Formula & Symmetry & Method & Elastic constant (C44) [GPa] \\
\hline
Ga₂GeV₁₂S₂₄ & Imm2, no. 44 & ML-r2SCAN & 49.5 \\